These calculated values have been blurred a little, so none is exact.

Evaluating the solute–vacancy pair binding energy (negative = repulsive) for diffusion of the Cr(Nb)-v(Nb) complex in bcc columbium (Im3̄m) with approximate DFT (r2SCAN) gives 0.22 eV.
Approximate hybrid DFT (HSE06) | the Fᵢ-Al(Si) complex in 4H-carborundum | metastable E_CBM - E(0/-) | about 0.7 eV
Note that the approximate DFT (r2SCAN) E_seg (relative to bulk AlN) for As in place of N at the interface of AlN on GaN(0001) (0.71×10¹⁴ per cm²) is about -1.5 eV.
Checked the approximate hybrid DFT (HSE06) binding energy Eb for neutral pair from neutral constituents (> 0 is attractive) for the Hᵢ-Ta(Mo) complex in 2H-molybdenum(IV) sulfide and got 1.12 eV.
The entry for the P-doped a-Ti₀.₅₀Si₀.₅₀/Si contact (sample 1, dopant on Si site 1 in the film, coordination 4 Ti + 1 Si) records the approximate HSE06 + SOC segregation energy relative to the bulk as about -1.21 eV.
Within the approximate r2SCAN+rVV10 with HSE06 band edges approximation, the Ec − EF at the interface for P63/mmc Cd(10-10) on Cmcm DyCl3(001) (remark: this method failed a lab check: a barrier's change between two metals on one substrate; 4f levels left out) takes the value 0.1 eV.
If approximate r2SCAN (VASP, unrelaxed) is used for Se_Si at the a-Ti₀.₃₃(Si,Ge)0.67/Si₀.₅Ge₀.₅ contact (sample 4, plane 4, site 1, neighbours: 1 Ge, 3 Si), the resulting segregation energy relative to the bulk is about -0.20 eV.
Question: For diffusion of the C(O)-v(O) complex in rutile tin(IV) oxide (P4₂/mnm, charge state 0, unpaired electrons: 2) (remark: At the lowest form or the saddle a carrier is only weakly bound, and spreads over much of the supercell), what is the highest solute-jump saddle-point energy Esp in approximate hybrid DFT (HSE06)? Answer: 1.7 eV.
Applied to GaAs/In₀.₁₈₇₅Ga₀.₈₁₂₅As₀.₃₁₂₅P₀.₆₈₇₅ on a (110) GaAs substrate, approximate HSE06 + SOC gives the conduction-band edge of In₀.₁₈₇₅Ga₀.₈₁₂₅As₀.₃₁₂₅P₀.₆₈₇₅ above that of GaAs as about 0.17 eV.
Entry for crystalline NbZrN2 on amorphous HfSiO4 with 2 O/nm² between them (remark: a learned potential made the glass): approximate DFT (r2SCAN) rigid work of separation = about 2.7 J/m^2.
As for Ta₂O₅(111) covered by Pd(001) (remark: this method failed a lab check: a work of adhesion's change between two substrates), the ideal work of separation (W_sep) with approximate r2SCAN+rVV10 comes out at 1.5 J/m^2.
If approximate hybrid DFT (HSE06) is used for the Hᵢ-Ge(Al) complex in w-aluminium nitride, the resulting binding energy Eb for Fermi level at the conduction band minimum (> 0 is attractive) is about 0.07 eV.
For a system consisting of the v(C)-O(C) complex in cubic diamond (carbon), the approximate hybrid DFT (HSE06) E_CBM - E(-/2-) is 0.62 eV.
Entry for the S(O)-F(O) complex in α-quartz silicon(IV) oxide (P3₂21) (remark: F_O–S_O(+1) has rearranged away from the named sites; the host may rearrange around F_O–S_O(+2)): approximate hybrid DFT (HSE06) E_CBM - E(2+/+) = 7.50 eV.
The approximate DFT (r2SCAN) number for the E_seg (relative to bulk Al₀.₂₅Ga₀.₇₅N) of Si substituting for Al or Ga at the Al₀.₂₅Ga₀.₇₅N/GaN(0001) interface (2.85×10¹⁴ cm⁻²) is about 0.00 eV.
Modelling the Sr(Hf)-C(O) complex in ferroelectric orthorhombic hafnium dioxide with approximate PBE0, one finds that the binding energy Eb for (C(O)–Sr(Hf))²⁻ formed from C(O)⁰ + Sr(Hf)²⁻ (> 0 is attractive) is 0.92 eV.
